Sb(0001)/BeAl₂O₄(100) (olivine type) interface by ML-r²SCAN+rVV10 with HSE06 band edges => n-SBH 5.38 eV